Machine-learning estimates, not calculations

Q: What does ML-predicted HSE06 give for Ca on Ga's site next to interstitial Ni in wurtzite GaN (remark: shallow levels aren't counted)?
A: The +1/0 level relative to the VBM is 1.48 eV.